formula; symmetry; case; theory; remark; result
SnZr3O8; Fmm2, #42; neutral V_O defect, O-rich; ML-r²SCAN; -; formation enthalpy 4.10 eV
VTl5Mn6K4Cl24; R3m, #160; -; ML-r²SCAN+U+rVV10 and HSE06; -; total (electronic + ionic) dielectric constant 11.6
V3Sr/amorphous HfSiO4 interface; -; -; ML-r²SCAN; a learned potential made the glass; rigid work of separation 2.19 J/m^2
Ta9O25Sb; I-4, #82; -; ML-r²SCAN; without LO-TO splitting; highest optical phonon frequency at Γ 1007 1/cm
Sc4CuYS8; R3m, #160; (32-51)-oriented surface; ML-r²SCAN+D4; -; ionization potential (IP) 5.39 eV
Si2CN4; Aea2, #41; V_N defect; ML-DD-RSH-CAM; further charges may be stable; (0/+) charge transition level above the VBM 3.97 eV
CaGeSe3; I-42d, #122; -; ML-HSE06; -; estimated bandgap 2.44 eV
Sb(0001)/SrMoO4(112) interface; -; -; ML-r²SCAN+rVV10; this method failed a lab check; interfacial cleavage energy 0.33 J/m^2
Zr2TlC; P63/mmc; Tl and Zr on each other's sites, charge: 0; ML-r²SCAN; -; site-exchange energy for two neighboring atoms 5.12 eV
Co4Pt3Ac3; I-43d, #220; -; ML-HSE06; -; estimated bandgap 0.00 eV
cubic V3Ge(100) on cubic NiMnSb(110); -; -; ML-r²SCAN+rVV10; this method failed a lab check; work of separation (WoS) 3.21 J/m^2
InRhBa2; Cm, #8; -; ML-r²SCAN+rVV10; -; G 5.7 GPa
Rh7Sn3; C2/m; (010) surface; ML-RPBE; -; RPBE ΔE_ads(*N) 0.15 eV
monolayer Bi2Te3 contacted by Pb(110); -; -; ML-r²SCAN+rVV10; -; unrelaxed W_sep 0.45 J/m^2
MnLiNaBr4; Imma, #74; Li vacancy hopping, ion charge: 1, path: the easiest; ML-HSE06 on a learned potential's paths; -; migration energy barrier 0.19 eV
NiMgO3; C2/m, #12; -; ML-r²SCAN+rVV10; -; formation enthalpy -1.75 eV atom⁻¹
Ti3IrO; Pnma; (100) surface; ML-r²SCAN; -; work function Φ 3.08 eV
Ge2Ga2S5 bilayer; -; -; ML-r²SCAN+rVV10; this method failed a lab check; reversible work of separation per unit interface area 0.288 J/m^2
NaCdScSe3; I-42d; (106) surface; ML-r²SCAN+rVV10; -; surface energy 0.51 J/m^2
ZrLuS5; P21/m, #11; N_S defect; ML-r²SCAN+rVV10 with HSE06 band edges; further charges may be stable; (-/0) charge transition level above the VBM 1.01 eV
Sr2Ba2As2O; I4/mmm, #139; -; ML-r²SCAN+rVV10; -; estimated bandgap 0.93 eV
Ba2MnO4; I4/mmm; -; ML-r²SCAN+U; without LO-TO splitting; highest optical phonon frequency at Γ 472 1/cm
amorphous Si76Mg24 oxide; -; -; an ML model of a learned potential; -; density 2.33 g/cc
R-3m La2GeI2(0001) on P4/nmm AgLaOS(001); -; -; ML-r²SCAN+rVV10 with HSE06 band edges; -; valence band discontinuity ΔEv (positive if higher in La2GeI2) -0.25 eV